ML-r2SCAN meta-GGA gives amorphous Fe-S-P-Zr (9 at.% S, 7 at.% P and 6 at.% Zr, balance Fe) (remark: a learned potential made the glass) a formation energy per atom of -0.1 eV/atom.
ML-r²SCAN+rVV10 gives amorphous Ge-Te-Si (38 at.% Te and 7 at.% Si, balance Ge) (remark: a learned potential made the glass) a formation energy per atom of 0.1 eV/atom.
ML-r²SCAN+rVV10 predicts that amorphous Te-S-Ga (40 at.% S and 17 at.% Ga, balance Te) (remark: a learned potential made the glass) has a formation energy per atom of -0.2 eV/atom.
ML-r²SCAN+rVV10 gives amorphous silicon germanium yttrium oxide (Si₀.₆₆Ge₀.₁₈Y₀.₁₆O₁.₉₂) (remark: a learned potential made the glass) a formation energy per atom of -2.9 eV/atom.
ML-r²SCAN+rVV10 predicts that amorphous O-B-Si-W (13 at.% B, 5 at.% Si and 3 at.% W, balance O, ρ = 3.133 g/cm³) (remark: a learned potential made the glass) has a formation energy per atom of -1.1 eV/atom.
ML-r²SCAN+rVV10 gives amorphous Ge15Sn28Se57 (remark: a learned potential made the glass) a formation energy per atom of -0.3 eV/atom.
ML-r²SCAN+rVV10 gives amorphous hafnium tantalum niobium oxide (Hf₀.₅₉Ta₀.₂₁Nb₀.₂O₂.₂₀₅) (remark: a learned potential made the glass) a formation energy per atom of -3.4 eV/atom.
ML-r2SCAN meta-GGA gives Nb-Pd-Al-Y glass (14 at.% Pd, 14 at.% Al and 11 at.% Y, balance Nb) (remark: a learned potential made the glass) a formation energy per atom of -0.1 eV/atom.
ML-r²SCAN+rVV10 predicts that amorphous (Zn₀.₈₁Mg₀.₁₉)O (remark: a learned potential made the glass) has a formation energy per atom of -1.8 eV/atom.
ML-r²SCAN+rVV10 predicts that amorphous Ge35Hf10Te48Se7 (remark: a learned potential made the glass) has a formation energy per atom of -0.1 eV/atom.
ML-r2SCAN meta-GGA predicts that amorphous Si-Ta (15 at.% Ta, balance Si) (remark: a learned potential made the glass) has a formation energy per atom of 0.2 eV/atom.
ML-r²SCAN+rVV10 predicts that amorphous Te-Ga-Se (31 at.% Ga and 11 at.% Se, balance Te) (remark: a learned potential made the glass) has a formation energy per atom of -0.2 eV/atom.
ML-r²SCAN+rVV10 predicts that amorphous SiC₀.₉₆₁ (ρ = 2.834 g/cm³) (remark: a learned potential made the glass) has a formation energy per atom of 0.2 eV/atom.
ML-r²SCAN+rVV10 gives amorphous zinc indium magnesium oxide (Zn₀.₆₇In₀.₂₂Mg₀.₁₁O₁.₁₁) (remark: a learned potential made the glass) a formation energy per atom of -1.7 eV/atom.
ML-r²SCAN+rVV10 gives amorphous Y85Ge15 oxide (remark: a learned potential made the glass) a formation energy per atom of -3.5 eV/atom.
ML-r2SCAN meta-GGA predicts that W-Ni-Ti-Pb glass (18 at.% Ni, 15 at.% Ti and 5 at.% Pb, balance W) (remark: a learned potential made the glass) has a formation energy per atom of 0.3 eV/atom.